Values estimated by a neural network for real and hypothetical materials.

1. monoclinic LaYb2Mn2Hg3O12 [Pm, #6]: ML-r2SCAN+U elastic constant (C12) 107 GPa
2. P3H30C19Se3N4 [P-1]: ML-r2SCAN+rVV10 elastic constant (C12) 7 GPa